{"formula": "Zr2ThSiO8", "sg": "Cm", "xc": "ML-DFT (r2SCAN)", "strongest infrared line wavenumber [cm^-1]": 669}
{"formula": "Cu3PO4F3", "sg": "R3", "xc": "ML-DFT (r2SCAN)", "strongest infrared line wavenumber [cm^-1]": 988}
{"formula": "C16H15NO3S2", "sg": "P-1", "xc": "ML-DFT (r2SCAN)", "strongest infrared line wavenumber [cm^-1]": 1715}
{"formula": "Al5P3Se3", "sg": "Pmm2", "xc": "ML-DFT (r2SCAN)", "strongest infrared line wavenumber [cm^-1]": 403}
{"formula": "Co2BaP2S8", "sg": "R-3", "xc": "ML-r2SCAN+U and HSE06", "strongest infrared line wavenumber [cm^-1]": 598}
{"formula": "In3Dy2YSe6", "sg": "C2/m", "xc": "ML-r2SCAN+rVV10 and r2SCAN", "strongest infrared line wavenumber [cm^-1]": 139}
{"formula": "LuScZn3BaS7", "sg": "P6_3mc", "xc": "ML-DFT (r2SCAN)", "strongest infrared line wavenumber [cm^-1]": 228}
{"formula": "WNi2ZnO6", "sg": "R3", "xc": "ML-r2SCAN+U and HSE06", "strongest infrared line wavenumber [cm^-1]": 566}